Properties predicted by machine learning for possibly hypothetical materials.

crystal & symmetry & theory & εs \\
\hline
At2Ra & Fm-3m & ML-r2SCAN & 7.8 \\
Ca4F18Mn3Na2 & Pnna & ML-r2SCAN+U and HSE06 & 7.3 \\
PbTmCuS3 & Cmcm & ML-PBEsol+U & 41.5 \\
Ag2CuN6O12Pb & P63/m & ML-r2SCAN and HSE06 & 12.3 \\
As4FKO24Pb6Ti3 & P-1 & ML-r2SCAN and r2SCAN+rVV10 & 32.7 \\
Sr3CoNb2O9 & P-3m1 & ML-r2SCAN+U and HSE06 & 50.3 \\
NaCdScF6 & P42nm & ML-r2SCAN & 6.53 \\
BeP2Si & Cc & ML-r2SCAN & 10.0 \\
Ce3O12Se2Si & P42/nmc & ML-r2SCAN+U and HSE06 & 21.3 \\
Al6O12SrYb & P-1 & ML-r2SCAN and HSE06 & 11.7 \\
AuGa3In8N12 & I41/acd & ML-r2SCANh & 18.0 \\
B2Hf2O7 & Fd-3m & ML-PBEsol & 25.3 \\
Br7C2O6Rb & P-1 & ML-r2SCAN & 6.9 \\
ordered Al0.5Ga0.5CrF6 & C2/m & ML-r2SCAN+U and HSE06 & 5.26 \\
ordered Mg0.25Cd0.75Se & I-42m & ML-r2SCAN and r2SCAN+rVV10 & 8.9 \\
MnRb6Te4 & P63mc & ML-r2SCAN and HSE06 & 6.8 \\